{"formula": "CeBaKSbO6", "sg": "F-43m", "case": "at T = 300 K", "xc": "ML-r²SCAN", "isotopically pure lattice thermal conductivity [W/m·K]": 4}
{"formula": "TiHfGeO6", "sg": "P2_1/c", "xc": "ML-r²SCAN", "isotropic average of the lattice thermal conductivity tensor at 300 K without isotopic disorder (phonon Boltzmann equation, r2SCAN meta-GGA) [W/m·K]": 5}
{"formula": "Fe2Na4O5", "sg": "C2/c", "case": "at T = 300 K", "xc": "ML-r2SCAN+U", "isotopically pure lattice thermal conductivity [W/m·K]": 3}
{"formula": "Sc2RbCsO4", "sg": "Pc", "xc": "ML-r²SCAN", "isotropic average of the lattice thermal conductivity tensor at 300 K without isotopic disorder (phonon Boltzmann equation, r2SCAN meta-GGA) [W/m·K]": 1.3}
{"formula": "WScYO6", "sg": "P-31c", "case": "at T = 300 K", "xc": "ML-r²SCAN", "isotopically pure lattice thermal conductivity [W/m·K]": 6}
{"formula": "AlLa3TeO8", "sg": "Cc", "xc": "ML-r²SCAN", "isotropic average of the lattice thermal conductivity tensor at 300 K without isotopic disorder (phonon Boltzmann equation, r2SCAN meta-GGA) [W/m·K]": 2.0}
{"formula": "Cu3SO6", "sg": "Cmmm", "case": "at T = 300 K", "xc": "ML-r²SCAN", "isotopically pure lattice thermal conductivity [W/m·K]": 4}
{"formula": "MgCa2BaGe2O8", "sg": "P-1", "xc": "ML-r²SCAN", "isotropic average of the lattice thermal conductivity tensor at 300 K without isotopic disorder (phonon Boltzmann equation, r2SCAN meta-GGA) [W/m·K]": 2.4}
{"formula": "BiCoV3Mn2O11", "sg": "Pc", "case": "at T = 300 K", "xc": "ML-r2SCAN+U", "isotopically pure lattice thermal conductivity [W/m·K]": 2.3}
{"formula": "CaSr2Li4Ge2N6", "sg": "C2/m", "xc": "ML-r²SCAN", "isotropic average of the lattice thermal conductivity tensor at 300 K without isotopic disorder (phonon Boltzmann equation, r2SCAN meta-GGA) [W/m·K]": 4}
{"formula": "VBi24Sb7Te48", "sg": "Pbcn", "xc": "ML-r2SCAN+rVV10", "isotropic average of the lattice thermal conductivity tensor at 300 K without isotopic disorder (phonon Boltzmann equation, r2SCAN meta-GGA) [W/m·K]": 0.6}
{"formula": "Ga3LuO6", "sg": "Pbca", "case": "at T = 300 K", "xc": "ML-r²SCAN", "isotopically pure lattice thermal conductivity [W/m·K]": 4}
{"formula": "BaMg3O4", "sg": "Cm", "xc": "ML-r²SCAN", "isotropic average of the lattice thermal conductivity tensor at 300 K without isotopic disorder (phonon Boltzmann equation, r2SCAN meta-GGA) [W/m·K]": 6}
{"formula": "Zn3Nb6Ta2MgO24", "sg": "Cm", "xc": "ML-r²SCAN", "isotropic average of the lattice thermal conductivity tensor at 300 K without isotopic disorder (phonon Boltzmann equation, r2SCAN meta-GGA) [W/m·K]": 2.9}
{"formula": "Sb2O5 (antimonic oxide)", "sg": "C2/m", "case": "at T = 300 K", "xc": "ML-r²SCAN", "isotopically pure lattice thermal conductivity [W/m·K]": 17}
{"formula": "RhHfAs", "sg": "F-43m", "case": "temperature: 300", "xc": "ML-r²SCAN", "isotropic average of the lattice thermal conductivity tensor at 300 K without isotopic disorder (phonon Boltzmann equation, r2SCAN meta-GGA) [W/m·K]": 19}